Estimated by a model fitted to DFT

I41/amd Sn(110) on Cmcm ScSi(001) | ML-predicted r2SCAN+rVV10 | W_sep: 1.5 J/m^2
interface between Ta(110) and Ca-ended CaTiO3(010) (orthorhombic perovskite structure) | ML-predicted r2SCAN+rVV10 (remark: this method failed a lab check: a work of adhesion's change between two substrates) | W_sep: 1.7 J/m^2
CuAlO2(01-12) [R-3m]/KZnF3(100) [Pm-3m] interface | ML-predicted r2SCAN+rVV10 | W_sep: 1.5 J/m^2
Mo2N(001) [I41/amd]/ThRh3(100) [Pm-3m] interface | ML-predicted r2SCAN+rVV10 | W_sep: 4.7 J/m^2
CaO(100) [Fm-3m]/SrCl2(110) [Fm-3m] interface | ML-predicted r2SCAN+rVV10 | W_sep: 0.6 J/m^2
GaN(11-20) [P63mc]/ZrSe3(001) [P21/m] interface | ML-predicted r2SCAN+rVV10 | W_sep: 0.4 J/m^2
P-6m2 MoP(10-11) on I41/amd Sn(110) | ML-predicted r2SCAN+rVV10 | W_sep: 2.7 J/m^2
I41/amd TiO2(101) on P63/mmc MgMoN2(0001) | ML-predicted r2SCAN+rVV10 | W_sep: 2.1 J/m^2
YSe(100) [Fm-3m]/BiInO3(100) [Pna21] interface | ML-predicted r2SCAN+rVV10 (remark: this method failed a lab check: work of separation) | W_sep: 1.8 J/m^2
NbAu2(10-11) [P6/mmm]/KYS2(10-14) [R-3m] interface | ML-predicted r2SCAN+rVV10 (remark: this method failed a lab check: work of separation) | W_sep: 1.1 J/m^2
ErMg(110) [Pm-3m]/WN(10-10) [P-6m2] interface | ML-predicted r2SCAN+rVV10 | W_sep: 3.3 J/m^2
MnPt(110) [P4/mmm]/Bi2Ru2O7(111) [Fd-3m] interface | ML-predicted r2SCAN+rVV10 | W_sep: 2.5 J/m^2
NbGa3(001) [I4/mmm]/LaRh2(110) [Fd-3m] interface | ML-predicted r2SCAN+rVV10 | W_sep: 3.2 J/m^2
interface between Cu3Au(111) and B-ended NbB2(0001) (aluminium diboride structure) | ML-predicted r2SCAN+rVV10 (remark: this method has passed no lab check, and failed one on pairs that react) | W_sep: 3.1 J/m^2
Ti9Se2(010) [Pbam]/TaN(100) [Fm-3m] interface | ML-predicted r2SCAN+rVV10 | W_sep: 2.4 J/m^2
P4/mmm PdHg(101) on C2/m In2Ge2O7(111) | ML-predicted r2SCAN+rVV10 (remark: this method failed a lab check: work of separation) | W_sep: 1 J/m^2